A fitted model's guesses for known or invented materials:

Compound & Space group & Case & Method & Remark & Result \\
\hline
BaMgBiF & P4/nmm & O on F's site & ML-HSE & further charges may be stable & transition level above valence band (0/-1) 0.0 eV \\
SrAlHfN3 & P21 & (100) surface & ML-r²SCAN & - & ionization potential 3.0 eV \\